Estimates from a network trained on simulations for known or invented materials (not simulated directly)

Calculations on monoclinic Ba5V5O14 (space group C2/m, No. 12) with ML-r2SCAN+U yield an estimated direct-gap volume deformation potential aV of 0.70 eV.

Calculations on rhombohedral Ho3GdO6 (space group R-3, No. 148) with ML-r2SCAN meta-GGA (remark: 4f levels left out) yield an estimated direct-gap volume deformation potential aV of -3.40 eV.

With ML-r2SCAN+U, we obtain for NiMg2V3(WO4)6 (space group R3) an estimated direct-gap volume deformation potential aV of 2.58 eV.

With ML-r2SCAN meta-GGA, we obtain for triclinic Sr7Al6SnIrWO22 (space group P1, No. 1) an estimated direct-gap volume deformation potential aV of 0.48 eV.

With ML-r2SCAN+rVV10, we obtain for tetragonal Cd4Te3S (space group P-4m2, No. 115) an estimated direct-gap volume deformation potential aV of -2.07 eV.

Calculations on monoclinic SrNdMnSbO6 (space group Pc, No. 7) with ML-r2SCAN+U (remark: 4f levels left out) yield an estimated direct-gap volume deformation potential aV of 0.75 eV.

With ML-r2SCAN+U, we obtain for monoclinic RbHAg2Si4O12 (space group C2/m, No. 12) an estimated direct-gap volume deformation potential aV of -0.94 eV.

With ML-r2SCAN+U, we obtain for Pr3FeCo2O9 (space group P321) (remark: 4f levels left out) an estimated direct-gap volume deformation potential aV of 0.61 eV.

Calculations on monoclinic bismuth(III) phosphate (space group C2/c, No. 15) with ML-r2SCAN meta-GGA yield an estimated direct-gap volume deformation potential aV of -2.96 eV.

With ML-r2SCAN meta-GGA, we obtain for tetragonal K4Li2TiGe4O13 (space group P4nc, No. 104) an estimated direct-gap volume deformation potential aV of -2.86 eV.

With ML-r2SCAN+U, we obtain for cubic sodium magnesium fluoride an estimated direct-gap volume deformation potential aV of -6.57 eV.

Calculations on monoclinic Na3ScBr6 (space group P21/c, No. 14) with ML-r2SCAN+rVV10 yield an estimated direct-gap volume deformation potential aV of 0.22 eV.

With ML-r2SCAN meta-GGA, we obtain for monoclinic SrIrI2F4 (space group P21, No. 4) an estimated direct-gap volume deformation potential aV of 0.53 eV.

With ML-r2SCAN+rVV10, we obtain for monoclinic SrCuSbTe3 (space group P21/m, No. 11) an estimated direct-gap volume deformation potential aV of -2.97 eV.

With ML-r2SCAN+rVV10, we obtain for orthorhombic Mg2CdS3 (space group Pnma, No. 62) an estimated direct-gap volume deformation potential aV of -3.27 eV.

With ML-r2SCAN+rVV10, we obtain for orthorhombic Sr4Ca4Mg3ZnAs4P4 (space group Cmc21, No. 36) an estimated direct-gap volume deformation potential aV of 1.75 eV.

Calculations on monoclinic CH8CuPa2O5Sb2 (space group C2/c, No. 15) with ML-r2SCAN+rVV10 yield an estimated direct-gap volume deformation potential aV of 1.04 eV.

With ML-r2SCAN+rVV10, we obtain for orthorhombic Cs2Ag2ZrSe4 (space group C222, No. 21) an estimated direct-gap volume deformation potential aV of -0.24 eV.

Calculations on orthorhombic Al4SnSe7 (space group Pmn21, No. 31) with ML-r2SCAN+rVV10 yield an estimated direct-gap volume deformation potential aV of 0.86 eV.

With ML-r2SCAN+rVV10, we obtain for triclinic S8H11NO7 (space group P-1, No. 2) an estimated direct-gap volume deformation potential aV of 0.77 eV.

With ML-r2SCAN+rVV10, we obtain for β-indium iodate an estimated direct-gap volume deformation potential aV of 0.37 eV.

With ML-r2SCAN meta-GGA, we obtain for tetragonal HgBe4Te5 (space group I-4m2, No. 119) an estimated direct-gap volume deformation potential aV of 1.11 eV.

Calculations on monoclinic KV3Si6O17 (space group Cc, No. 9) with ML-r2SCAN+U yield an estimated direct-gap volume deformation potential aV of 0.02 eV.

Calculations on monoclinic Sr4TeS3 (space group C2/m, No. 12) with ML-r2SCAN+rVV10 yield an estimated direct-gap volume deformation potential aV of 2.54 eV.